Estimates from a network trained on simulations for materials that may not exist (not simulated directly).

compound & space group & method & remark & result \\
\hline
HfSmN & P63/mmc & ML-r2SCAN+rVV10 & 4f levels left out & predicted band gap 0.00 eV \\
BiAs2S4 & P1 & ML-r2SCAN+rVV10 & - & predicted band gap 1.28 eV \\
Tl3CeCl7 & Cm & ML-r2SCAN+rVV10 & - & mean electron effective mass 47 electron masses \\
P63/mmc Ti(10-11) on Fm-3m SnF3(110) & - & ML-r2SCAN+rVV10 & this method failed a lab check & work of separation 4.04 J/m² \\
TiRe on top of β-Ga2O3(100) & - & ML-r2SCAN with HSE06 band edges & this method failed a lab check & electron barrier 0.09 eV \\
amorphous Te48Si31B21 oxide & - & ML-r2SCAN with HSE06's shift & a learned potential made the glass; this method failed a lab check & predicted Tauc gap 3.82 eV \\
I4/mmm Ba2ZrO4(110) on R-3m Cs2O(0001) & - & ML-r2SCAN+rVV10 with HSE06 band edges & - & valence offset (film less substrate) -3.31 eV \\
Ti3Ir on top of Si(001) & - & ML-r2SCAN with HSE06 band edges & this method failed a lab check & electron barrier 0.30 eV \\